All values below are estimates from a machine-learned model of what the named method would give, not calculations or measurements. Some random noise has been added.

Next is B at a site normally held by Si immediately neighbouring As at a site normally held by Si in SiGe, ordered as zinc blende (the real alloy is random) (remark: all defects neutral), where ML-estimated HSE06 puts the pairwise binding energy at 1.20 eV.
[ML-estimated r2SCAN] The segregation energy (final minus initial energy as the dopant leaves the semiconductor interior for the best interface site) for substitutional Mg at the buried interface of YIr (relaxed from COD 1523282)-covered Si(001) (remark: an idealized interface) is -3.41 eV.
For the interfacial work of separation of RuAl(110) on rhenium diboride-type ReB2(10-10) with 1.3e15 Ti atoms per square centimetre where the two meet (remark: this method has passed no lab check, and failed one on pairs that react), ML-estimated r2SCAN+rVV10 yields 5.22 J/m2.
Note that the ML-estimated r2SCAN work of separation for Sb(0001) bonded to Mo-ended SrMoO3(001) (cubic perovskite structure) with Cl at a coverage of 2.00 ML in between (remark: not checked against measurements) is 0.8 J/m2.
Evaluating the best-site segregation energy (interface minus semiconductor interior) for the Pt interstitial at the junction of V2C (relaxed from COD 1533881) and Si(001) (remark: an idealized interface) with ML-estimated r2SCAN gives -3.1 eV.
